A fitted model's guesses

hexagonal intermetallic YHg₃ in P6₃/mmc was studied in ML-r²SCAN, where its electrical resistivity at 300 K equals 27.2 uOhm cm.

Within ML-r2SCAN+rVV10, AgHgOI in P61 is found to have a bulk modulus of 37.2 GPa.